A fitted model's guesses for materials that may not exist (not calculations)

At the ML-r²SCAN+rVV10 level, Cd1 N2 O9 W1 Zn2 (space group #15) (at 300 K) shows a lattice thermal conductivity κ$_L$ for 100 nm grains of 1.34 W/(m·K).